compound; symmetry; functional; C33 [GPa]
K7Sc7Si2S10; Cmcm; ML-DFT (r2SCAN); 79
Tm3Si6Ni2Ir2Rh6; P-3m1, No. 164; ML-DFT (r2SCAN); 288